Approximate values from a learned model for materials that may not exist (not simulated directly).

Calculations on cubic K₃NaTa₄O₁₂ (Im3̄m, no. 229) with ML-r2SCAN yield an isotopically pure average lattice thermal conductivity at 300 K (r2SCAN, BTE) of 5.9 W m-1 K-1. Calculations on monoclinic Ca₂Ni₃O₈ (C2/m, no. 12) with ML-r²SCAN+rVV10 yield an isotopically pure average lattice thermal conductivity at 300 K (r2SCAN, BTE) of 21.6 W m-1 K-1. With ML-r2SCAN, we obtain for monoclinic CaC₂O₄N₄H₆ (P2₁/c, no. 14) an isotopically pure average lattice thermal conductivity at 300 K (r2SCAN, BTE) of 1.80 W m-1 K-1. Calculations on Cd2PI (Pna21) (temperature: 300) with ML-r²SCAN+rVV10 yield an isotopically pure average lattice thermal conductivity at 300 K (r2SCAN, BTE) of 0.51 W m-1 K-1. Calculations on orthorhombic Ba₆Co(CN₂)₂N₃ (P2₁2₁2, no. 18) (for T = 300 K) with ML-r2SCAN yield an isotopically pure lattice thermal conductivity of 1.02 W m-1 K-1. Calculations on cubic ordered SrI₀.₂₅Cl₁.₇₅ (I4̄3m, no. 217) (for T = 300 K) with ML-r²SCAN+rVV10 yield an isotopically pure lattice thermal conductivity of 0.85 W m-1 K-1. Calculations on triclinic Cu₂AgGeP₇ (P1̄, no. 2) with ML-r2SCAN yield an isotopically pure average lattice thermal conductivity at 300 K (r2SCAN, BTE) of 1.82 W m-1 K-1. Calculations on tetragonal MgCaPbSe₃ (I4mm, no. 107) (temperature: 300) with ML-r²SCAN+rVV10 yield an isotopically pure average lattice thermal conductivity at 300 K (r2SCAN, BTE) of 2.17 W m-1 K-1. With ML-r2SCAN, we obtain for monoclinic Na₂PtO₃ (C2/c, no. 15) (temperature: 300) an isotopically pure average lattice thermal conductivity at 300 K (r2SCAN, BTE) of 10.5 W m-1 K-1. With ML-r²SCAN+U, we obtain for tetragonal Ba₄Li₂Cr₃F₁₈ (I4mm, no. 107) (for T = 300 K) an isotopically pure lattice thermal conductivity of 1.07 W m-1 K-1. Calculations on NaMg4P3 (R-3m) with ML-r²SCAN+rVV10 yield an isotopically pure average lattice thermal conductivity at 300 K (r2SCAN, BTE) of 2.81 W m-1 K-1. Calculations on trigonal ScRuPO₆ (P312, no. 149) (temperature: 300) with ML-r2SCAN yield an isotopically pure average lattice thermal conductivity at 300 K (r2SCAN, BTE) of 11.2 W m-1 K-1. Calculations on MgPtMoO6 (P312) with ML-r2SCAN yield an isotopically pure average lattice thermal conductivity at 300 K (r2SCAN, BTE) of 7.1 W m-1 K-1. Calculations on trigonal Y₆MnSn₂S₁₄ (P3, no. 143) (for T = 300 K) with ML-r2SCAN yield an isotopically pure lattice thermal conductivity of 1.17 W m-1 K-1. With ML-r2SCAN, we obtain for La2AlRhO6 (P21) an isotopically pure average lattice thermal conductivity at 300 K (r2SCAN, BTE) of 4.2 W m-1 K-1. Calculations on orthorhombic Ca₁₂La₃In₃Ge₃S₂₂ (Imm2, no. 44) with ML-r2SCAN yield an isotopically pure average lattice thermal conductivity at 300 K (r2SCAN, BTE) of 1.32 W m-1 K-1. With ML-r²SCAN+rVV10, we obtain for monoclinic Ca₂Te₂IBr (Cm, no. 8) (for T = 300 K) an isotopically pure lattice thermal conductivity of 1.03 W m-1 K-1. Calculations on triclinic C₈H₉N₃O₂ (P1̄, no. 2) with ML-r2SCAN yield an isotopically pure average lattice thermal conductivity at 300 K (r2SCAN, BTE) of 1.70 W m-1 K-1. With ML-r2SCAN, we obtain for tetragonal ScHgTe₂ (I4̄2d, no. 122) (temperature: 300) an isotopically pure average lattice thermal conductivity at 300 K (r2SCAN, BTE) of 0.44 W m-1 K-1. With ML-r2SCAN, we obtain for orthorhombic NaYGeO₄ (Pnma, no. 62) (for T = 300 K) an isotopically pure lattice thermal conductivity of 5.1 W m-1 K-1. With ML-r²SCAN+U, we obtain for Bi2B2Te3Se3O18 (P-6m2) (at 300 K) an isotopically pure lattice thermal conductivity of 1.23 W m-1 K-1. With ML-r2SCAN, we obtain for tetragonal Sr₂HfSe₄ (I4/mmm, no. 139) (temperature: 300) an isotopically pure average lattice thermal conductivity at 300 K (r2SCAN, BTE) of 1.39 W m-1 K-1. With ML-r2SCAN, we obtain for monoclinic CaMgF₄ (C2/c, no. 15) (for T = 300 K) an isotopically pure lattice thermal conductivity of 4.4 W m-1 K-1. Calculations on orthorhombic CdPdPt₂O₆ (Cmmm, no. 65) (for T = 300 K) with ML-r2SCAN yield an isotopically pure lattice thermal conductivity of 39 W m-1 K-1.